* CsFe2O4 (space group #182): ML-DFT-r2SCAN average electron effective mass 10.2 m₀
* Fr2I3Rb (space group #164): ML-r²SCAN+rVV10 average electron effective mass 0.33 m₀
* BaScS2F (space group P4/mmm): ML-DFT-r2SCAN average electron effective mass 0.43 m₀
* F2IK (space group #1): ML-DFT-r2SCAN average electron effective mass 1.27 m₀
* F10MgSr4 (space group #87): ML-DFT-r2SCAN average electron effective mass 0.56 m₀
* K3RhO3 (space group P-1): ML-DFT-r2SCAN average electron effective mass 13.4 m₀
* Bi3O7P (space group #160): ML-DFT-r2SCAN average electron effective mass 0.76 m₀
* C13H14N2O2 (space group P-1): ML-r²SCAN+rVV10 average electron effective mass 6.0 m₀
* IrO6Ra2Zn (space group #225): ML-DFT-r2SCAN average electron effective mass 1.69 m₀
* BiNiO5Ta (space group #167): ML-r²SCAN+U average electron effective mass 1.23 m₀
* Cl2F3Li5 (space group #12): ML-DFT-r2SCAN average electron effective mass 0.63 m₀
* Sr5Sb3Br (space group P63/mcm): ML-r²SCAN+rVV10 average electron effective mass 0.62 m₀
* Li14Se8Sn7Te14Zn (space group #36): ML-r²SCAN+rVV10 average electron effective mass 0.52 m₀
* Ag2S4ThTl2 (space group #12): ML-r²SCAN+rVV10 average electron effective mass 0.57 m₀
* F6HfHg (space group #2): ML-DFT-r2SCAN average electron effective mass 0.76 m₀
* CrS4Y2 (space group #29): ML-DFT-r2SCAN average electron effective mass 0.75 m₀
* AgInSe4Zn2 (space group #121): ML-r²SCAN+rVV10 average electron effective mass 0.105 m₀
* NaO6Ra2Re (space group #225): ML-DFT-r2SCAN average electron effective mass 1.05 m₀
* CsPtS2Tl (space group #44): ML-r²SCAN+rVV10 average electron effective mass 0.82 m₀
* Na2Po2Zn (space group #72): ML-r²SCAN+rVV10 average electron effective mass 0.150 m₀
* RbNa2LiCdS3 (space group R-3m): ML-r²SCAN+rVV10 average electron effective mass 0.31 m₀
* Gd2K3LaS6 (space group #3): ML-r²SCAN+rVV10 average electron effective mass 0.87 m₀
* H9La6O4P15 (space group #2): ML-r²SCAN+rVV10 average electron effective mass 1.76 m₀
* RbLaF4 (space group Pnma): ML-DFT-r2SCAN average electron effective mass 26.2 m₀
* Cl4Cs2KTl (space group #10): ML-r²SCAN+rVV10 average electron effective mass 0.70 m₀
* CaMoO6Ra2 (space group #225): ML-DFT-r2SCAN average electron effective mass 0.97 m₀
* BaCs2O4Zn2 (space group #12): ML-DFT-r2SCAN average electron effective mass 0.42 m₀
* AgPrF6 (space group P-31m): ML-r²SCAN+rVV10 average electron effective mass 11.4 m₀
* CaO6Sr2W (space group #12): ML-DFT-r2SCAN average electron effective mass 1.00 m₀
* As2CoK2O7 (space group #113): ML-r²SCAN+U average electron effective mass 0.53 m₀
* La2NiGaSe5 (space group Cmc21): ML-DFT-r2SCAN average electron effective mass 1.89 m₀
* BBe2CuS4 (space group #31): ML-DFT-r2SCAN average electron effective mass 0.58 m₀